Crystal  Space group  Case  Method  Remark  Result
cubic Cs2RbGa9  P-43m, no. 215  (110) face, from the bulk band edges  ML-r2SCAN  -  IP 2.86 eV
hexagonal Co7Pd  P-6m2, no. 187  -  ML-PBEsol  -  estimated band gap Eg 0.00 eV
AcLuO3  R-3  (11-20) surface  ML-r2SCAN  -  surface energy γ 1.01 J/m²
Er3GeTe2  Immm  -  ML-r2SCAN+D4  -  bulk elastic modulus 69 GPa
Tl4In2Te5  Pna21  (010) surface  ML-r2SCAN+rVV10  -  surface energy γ 0.29 J/m²
amorphous Ga38La26B19Nb17 oxide  -  -  ML-r2SCAN+rVV10  a learned potential made the glass  Young's modulus 79 GPa
Fm-3m SrF2(111) on Pm-3m Rb3AuO(100)  -  -  ML-r2SCAN+rVV10 with HSE06 band edges  -  barrier height for holes going from SrF2 to Rb3AuO -5.81 eV
monoclinic K2SrPbBr6  P21/c, no. 14  -  ML-r2SCAN+rVV10  -  estimated band gap Eg 4.35 eV
orthorhombic potassium diselenide  Pbam, no. 55  -  ML-r2SCAN+rVV10  -  electron band mass 0.65 m_0
Pm4HgGe2  Cmcm  -  ML-r2SCAN+rVV10  -  bulk elastic modulus 65 GPa
BaCd2BeSe4  I-4  Ca on Ba's site  an ML model of the study of a defect (r2SCAN+rVV10, against HSE06's band edges, with one trapped carrier's self-interaction removed)  further charges may be stable  ΔEf of the defect at midgap under optimal growth conditions for its formation 0.34 eV
La(111) on CeO2(110) (fluorite structure)  -  -  ML-r2SCAN+rVV10  this method failed a lab check  separation work 2.75 J/m²
melt-quenched amorphous SiLiNaOx (Si:Li:Na = 73:19:8)  -  -  ML-r2SCAN with HSE06's shift  a learned potential made the glass; this method failed a lab check  estimated Eg (Tauc) 6.81 eV
BaMn4Sb2  Cmmm  (110) surface  ML-PBEsol  -  surface energy γ 0.98 J/m²
melt-quenched amorphous PbBaBiOx (Pb:Ba:Bi = 51:41:8)  -  -  ML-r2SCAN with HSE06's shift  a learned potential made the glass; this method failed a lab check  estimated Eg (Tauc) 2.51 eV
amorphous SiO2/HfO2 stack with an oxide layer whose cations are 75% yttrium and 25% titanium  -  -  ML-r2SCAN  a learned potential made the glass; this method failed a lab check; the HfO2 is largely crystalline  ΔVth -0.276 V